{"formula": "glassy (Si₀.₆₁Zr₀.₂₄Ge₀.₁₅)O₂", "xc": "ML-r²SCAN with HSE06's shift", "remark": "a learned potential made the glass; this method failed a lab check", "estimated Tauc gap [eV]": 5.94}
{"formula": "two-layer Rh₃Br₈ slab", "xc": "ML-r²SCAN+rVV10", "remark": "this method failed a lab check", "work of separation [J/m²]": 0.255}
{"formula": "orthorhombic Sr₃Zn₃Ga₂Pt₂ intermetallic", "sg": "Immm", "xc": "ML-DFT (r2SCAN)", "bulk modulus [GPa]": 54}
{"formula": "YNi4Pd", "sg": "F-43m", "case": "(100) surface", "xc": "ML-RPBE", "adsorption energy of S by RPBE [eV]": -2.52}
{"formula": "interface of GeSn (12.5% Sn) with gallium arsenide on GaAs(110)", "xc": "ML-HSE06 with spin–orbit coupling", "remark": "this method failed a lab check", "hole barrier from the first layer into the second [eV]": 0.85}
{"formula": "gold(111)/Al₂SiO₅(001) (andalusite structure) interface", "xc": "ML-r²SCAN+rVV10", "remark": "this method failed a lab check", "work of separation [J/m²]": 0.67}
{"formula": "interface of cadmium selenide with aluminum antimonide on InP(001)", "xc": "ML-HSE06 with spin–orbit coupling", "remark": "this method failed a lab check", "electron barrier from the first layer into the second [eV]": 1.07}
{"formula": "tetragonal ordered InAs₀.₅P₀.₅", "sg": "P4̄m2", "case": "antisite arsenic on the indium sublattice, at the defect's most favorable μ limit", "xc": "ML-r²SCAN+rVV10 with HSE06 band edges", "remark": "further charges may be stable", "formation energy with Fermi level in mid gap [eV]": 1.31}
{"formula": "orthorhombic SSe₅W₃", "sg": "Cmc2₁", "xc": "ML-DFT (r2SCAN)", "energy of formation [eV per atom]": -0.66}
{"formula": "orthorhombic Y₂AlAg₃Ir₂ intermetallic", "sg": "Pnma", "case": "(101) surface", "xc": "ML-RPBE", "adsorption energy of O by RPBE [eV]": -1.25}
{"formula": "tetragonal CaCo₂Ga₂ intermetallic", "sg": "I4/mmm", "xc": "ML-DFT (r2SCAN)", "energy of formation [eV per atom]": -0.22}
{"formula": "orthorhombic silicon triboride (SiB₃)", "sg": "Imma", "case": "hydrogen at an interstitial site", "xc": "an ML model of the study of a defect (r²SCAN, against HSE06's band edges)", "remark": "further charges may be stable", "defect's formation energy in mid-gap, under the growth that favours it [eV]": 1.29}
{"formula": "hexagonal S₂Si₄Ti₃", "sg": "P6₄22", "xc": "ML-DFT (PBEsol)", "bulk modulus [GPa]": 143}
{"formula": "glassy Ta₁₃.₇Y₁₀.₁Sn₅.₉Ge₂.₉O₆₇.₃", "xc": "ML-r²SCAN+rVV10", "remark": "a learned potential made the glass", "Young's modulus [GPa]": 106}
{"formula": "monolayer germanium selenide in contact with titanium carbide (100)", "xc": "ML-r²SCAN+rVV10 with HSE06 band edges", "remark": "this method failed a lab check", "electron barrier [eV]": 1.25}
{"formula": "Mg2PtZr2O8", "sg": "C2/m", "case": "(110) surface", "xc": "ML-DFT (r2SCAN)", "ionization potential [eV]": 5.83}
{"formula": "tetragonal potassium rhodium barium telluride (KRh₆Ba₄Te₂)", "sg": "P4/mmm", "xc": "ML-r²SCAN+rVV10", "shear modulus [GPa]": 21.3}
{"formula": "rhombohedral potassium nitrate (KNO₃)", "sg": "R3m", "xc": "ML-hybrid DFT (HSE06)", "estimated band gap [eV]": 5.05}
{"formula": "cubic barium silver antimonide (Ba₂AgSb)", "sg": "Fm3̄m", "case": "substitutional tellurium impurity at the antimony site, at the defect's most favorable μ limit", "xc": "ML-r²SCAN+rVV10 with HSE06 band edges", "remark": "further charges may be stable", "formation energy with Fermi level in mid gap [eV]": 0.83}
{"formula": "Te", "sg": "R-3m", "case": "dilute Cu solute", "xc": "ML-r²SCAN+rVV10", "heat of solution from its element [eV]": 0.27}
{"formula": "NiCd3", "sg": "Pmmn", "case": "(100) surface", "xc": "ML-DFT (r2SCAN)", "work function [eV]": 4.26}
{"formula": "Ca2PtSnO6", "sg": "R3", "case": "at 300 K", "xc": "ML-DFT (r2SCAN)", "isotopically pure lattice thermal conductivity [W/(m K)]": 8.3}
{"formula": "glassy Al₁₆.₆Ti₁₃Si₆.₅O₆₃.₉", "xc": "ML-DFT (r2SCAN)", "remark": "a learned potential made the glass", "formation energy [eV/atom]": -3.04}
{"formula": "Tc3P", "sg": "I-4", "case": "P and Tc on each other's sites, charge: 0", "xc": "ML-DFT (r2SCAN)", "energy to exchange two nearby atoms [eV]": 2.47}